Surrogate-model predictions

compound  theory  remark  work of separation [J/m²]
cubic SrTl(111) with an orthorhombic CaAg(001) overlayer  ML-r2SCAN+rVV10  -  1.33
tetragonal CuPN$_{2}$(110) with a tetragonal Ta$_{5}$Si$_{3}$(110) overlayer  ML-r2SCAN+rVV10  this method failed a lab check: work of separation  3.39
P6/mmm YGa2(0001) on I4/mcm Ta2Si(112)  ML-r2SCAN+rVV10  -  3.04
cubic YH$_{2}$(111) with a cubic Yb(100) overlayer  ML-r2SCAN+rVV10  -  1.32
I4/mmm MoSi2(101) on R-3m Sb2Te2Se(0001)  ML-r2SCAN+rVV10  this method failed a lab check: work of separation  0.67
TiO$_{2}$(100) (P4$_{2}$/mnm) with a cubic NaI(100) overlayer  ML-r2SCAN+rVV10  -  0.42
Mg(0001)/Mo-terminated rhombohedral MoB2-structured MoB$_{2}$(0001)  ML-r2SCAN+rVV10  this method has passed no lab check, and failed one on pairs that react  2.64
cubic HfRu(110) with a hexagonal Ru(10-10) overlayer  ML-r2SCAN+rVV10  -  5.3
P42/mnm MoO2(001) on Fd-3m Lu2Ti2O7(100)  ML-r2SCAN+rVV10  this method failed a lab check: work of separation  1.88
tetragonal Ba$_{4}$Sb$_{2}$O(101) with a cubic MgTe$_{2}$(100) overlayer  ML-r2SCAN+rVV10  -  0.76
monoclinic YTaO$_{4}$(001) with an orthorhombic Sr$_{2}$Si(001) overlayer  ML-r2SCAN+rVV10  -  0.98
I4/mcm CuAl2(211) on P63/mmc Cd(10-11)  ML-r2SCAN+rVV10  -  1.7
Al(111)/scheelite-structured LiYF$_{4}$(101)  ML-r2SCAN+rVV10  this method failed a lab check: a work of adhesion's change between two substrates  0.39
cubic LiBr(100) with a hexagonal NbAu$_{2}$(11-20) overlayer  ML-r2SCAN+rVV10  this method failed a lab check: work of separation  0.65
rhombohedral AgScO$_{2}$(0001) with a trigonal MgO$_{2}$H$_{2}$(0001) overlayer  ML-r2SCAN+rVV10  -  0.76
monoclinic MoO$_{2}$(010) with a cubic Rh(111) overlayer  ML-r2SCAN+rVV10  -  1.99
orthorhombic RuGa$_{2}$(111) with a hexagonal Si$_{3}$N$_{4}$(10-10) overlayer  ML-r2SCAN+rVV10  -  2.18
Fm-3m YH2(110) on F-43m BN(110)  ML-r2SCAN+rVV10  this method failed a lab check: work of separation  1.92
tetragonal CoPt(001) with an orthorhombic Cr$_{3}$C(011) overlayer  ML-r2SCAN+rVV10  -  4.81
cubic Cu(100) with a hexagonal Ti(10-10) overlayer  ML-r2SCAN+rVV10  -  4.06
cubic BaTe(100) with a cubic CuI(110) overlayer  ML-r2SCAN+rVV10  -  0.28
rhombohedral Al$_{2}$O$_{3}$(01-12) with an orthorhombic NiGe(001) overlayer  ML-r2SCAN+rVV10  this method failed a lab check: work of separation  0.83
cubic Mg$_{2}$Si(111) with a rhombohedral LaAlO$_{3}$(01-12) overlayer  ML-r2SCAN+rVV10  -  1.2
cubic IrAs$_{3}$(100) with a cubic CoSi(100) overlayer  ML-r2SCAN+rVV10  this method failed a lab check: work of separation  1.94